Surrogate-model predictions

| formula | method | remark | W$_{sep}$ [J m-2] |
|---|---|---|---|
| Sr (001) bonded to MoSi-terminated Mo$_3$Si (001) | ML-predicted r2SCAN+rVV10 | this method has passed no lab check, and failed one on pairs that react | 1.9 |
| cubic YPt$_2$ (100)/monoclinic NbTe$_2$ (20$\bar{1}$) | ML-predicted r2SCAN+rVV10 | - | 1.6 |
| hexagonal Re (0001)/hexagonal Zr$_5$Al$_3$C (0001) | ML-predicted r2SCAN+rVV10 | - | 4.4 |
| rhombohedral MnTiO$_3$ (01$\bar{1}$2)/SiO$_2$ (001) (P4$_3$2$_1$2) | ML-predicted r2SCAN+rVV10 | - | 2.7 |
| Fm-3m ScSb(100) on Pm-3m LuMg(100) | ML-predicted r2SCAN+rVV10 | - | 1.9 |
| cubic Pd (111)/trigonal MgI$_2$ (0001) | ML-predicted r2SCAN+rVV10 | this method failed a lab check: work of separation | 0.6 |
| hexagonal MgTe (10$\bar{1}$0)/tetragonal CaMoO$_4$ (112) | ML-predicted r2SCAN+rVV10 | - | 0.8 |
| P63mc Ru7B3(0001) on Cmc21 Rb2S3(110) | ML-predicted r2SCAN+rVV10 | this method failed a lab check: work of separation | 1.7 |
| Fd-3m LaPt2(111) on Fm-3m Co(111) | ML-predicted r2SCAN+rVV10 | - | 3 |
| cubic InAs (110)/monoclinic ScNbO$_4$ (110) | ML-predicted r2SCAN+rVV10 | - | 0.5 |
| rhombohedral FeBO$_3$ (10$\bar{1}$1)/cubic InSb (110) | ML-predicted r2SCAN+rVV10 | - | 0.6 |
| cubic CoSi (100)/cubic FeRh (110) | ML-predicted r2SCAN+rVV10 | - | 3.8 |
| P63/mmc MoTe2(0001) on P-4m2 CdZnTe2(112) [zincblende (110)] | ML-predicted r2SCAN+rVV10 | - | 0.2 |
| cubic PrHg (100)/tetragonal PtS (101) | ML-predicted r2SCAN+rVV10 | this method failed a lab check: work of separation | 3 |
| Fm-3m LaBi(100) on Fddd TiSi2(111) | ML-predicted r2SCAN+rVV10 | - | 1.3 |
| monoclinic MoO$_2$ (010)/cubic NdS (100) | ML-predicted r2SCAN+rVV10 | - | 1.9 |
| cubic LuPd (100)/cubic Li$_2$AgSb (110) | ML-predicted r2SCAN+rVV10 | this method failed a lab check: work of separation | 1.9 |
| orthorhombic NbB (111)/monoclinic In$_2$Si$_2$O$_7$ (010) | ML-predicted r2SCAN+rVV10 | this method failed a lab check: work of separation | 2.4 |
| hexagonal V$_2$GaC (0001)/orthorhombic SrGa$_2$Te$_4$ (110) | ML-predicted r2SCAN+rVV10 | this method failed a lab check: work of separation | 2.6 |
| cubic LaMg$_2$ (111)/trigonal HfS$_2$ (0001) | ML-predicted r2SCAN+rVV10 | this method failed a lab check: work of separation | 1.6 |
| La (001) bonded to NiSi (210) | ML-predicted r2SCAN+rVV10 | this method has passed no lab check, and failed one on pairs that react | 3.2 |
| trigonal Sb$_2$Te (0001)/rhombohedral Sr$_2$NBr (10$\bar{1}$4) | ML-predicted r2SCAN+rVV10 | this method failed a lab check: work of separation | 0.5 |
| hexagonal MoP (0001)/orthorhombic RuB$_2$ (110) | ML-predicted r2SCAN+rVV10 | - | 5.3 |
| orthorhombic FeAl$_3$Si$_2$ (100)/orthorhombic Ti$_3$B$_4$ (001) | ML-predicted r2SCAN+rVV10 | - | 3.3 |